Properties predicted by machine learning for materials that may not exist.

Cs18GeI17 in P1 by ML-DD-r2SCANH with spin-orbit coupling => estimated bandgap 3.48 eV
Sm2Mo3O12 in C2/c by ML-HSE06 (remark: 4f levels left out) => estimated bandgap 4.74 eV
Hf15SiO32 in Im-3m, No. 229 by ML-HSE06 => estimated bandgap 4.73 eV
LaSc6CoP4Pt in P4/nmm by ML-HSE06 => estimated bandgap 0.00 eV
Na2Li2Mg3SbAs3 in P4mm, No. 99 by ML-HSE06 => estimated bandgap 0.40 eV
RbHfAsSe in R3m, No. 160 by ML-HSE06 => estimated bandgap 1.05 eV
La10ZnCdIn7Si2As11 in P31m by ML-HSE06+D3 => estimated bandgap 0.12 eV
Y3Sc2Sb3 in P6_3/mcm, No. 193 by ML-HSE06 => estimated bandgap 0.00 eV
CaGe2Te4 in I4/m, No. 87 by ML-HSE06 => estimated bandgap 0.00 eV
HfZrTiZn in P4mm by ML-HSE06 => estimated bandgap 0.00 eV
Ca3Al2GaAs3P14 in P21 by ML-HSE06 => estimated bandgap 1.73 eV
CsScSnCl6 in P2_1/m, No. 11 by ML-HSE06 => estimated bandgap 4.09 eV
C16H14Ag2CuN6 in C2/c, No. 15 by ML-HSE06 => estimated bandgap 3.24 eV
Ba6Cu2AgSb3 in P2, No. 3 by ML-HSE06 => estimated bandgap 0.55 eV
RbNaHfMnS4 in P2/m, No. 10 by ML-HSE06 => estimated bandgap 1.85 eV
Ca8In2(CN2)S10 in P-3m1, No. 164 by ML-HSE06 => estimated bandgap 2.47 eV
RaSr2Te3 in P-3m1, No. 164 by ML-HSE06 => estimated bandgap 2.39 eV
HInO6 in C2, No. 5 by ML-HSE06 => estimated bandgap 3.88 eV
SbAs2PSe5S5 in Pnc2, No. 30 by ML-HSE06 => estimated bandgap 2.08 eV
HfGe2Te6 in Pbcn, No. 60 by ML-DD-RSH-CAM with spin-orbit coupling => estimated bandgap 0.73 eV
ordered Cd0.6Hg0.4TeSe6Pb2 in P1, No. 1 by ML-HSE06 => estimated bandgap 1.24 eV
RaTaF7 in Pa-3, No. 205 by ML-HSE06 => estimated bandgap 8.02 eV
Mg7SrZn56O64 in Cm by ML-HSE06 => estimated bandgap 2.70 eV
EuMo2SnO6 in Pmn2_1, No. 31 by ML-HSE06 => estimated bandgap 0.04 eV